compound  functional  remark  result
a-In0.07Si0.31Te0.62  ML-r2SCAN+rVV10  a learned potential made the glass  formation energy -0.03 eV/atom
single-layer HfS2/Tl(10-10)  ML-r2SCAN+rVV10  -  unrelaxed work of separation 0.50 J/m²